crystal & symmetry & method & predicted bandgap [eV] \\
\hline
orthorhombic Ca$_3$Be$_3$Cd$_2$Se$_8$ (calcium beryllium cadmium selenide) & Cmc2$_1$ & ML-HSE06 & 3.11 \\
orthorhombic MnGe$_2$SbSe$_5$ & Cmc2$_1$ & ML-HSE06 & 0.00 \\
RbNbMoSe4 & C2 & ML-HSE06 & 1.44 \\
hexagonal BaCa(BO$_3$)F & P$\bar{6}$ & ML-GW (G₀W₀@r²SCAN) & 7.09 \\